ZrCu2K2Se4 (#63); ML-r2SCAN+SOC; conduction-band spin splitting 0 meV
MnSiN2 (#33); ML-r2SCAN+SOC; conduction-band spin splitting 0 meV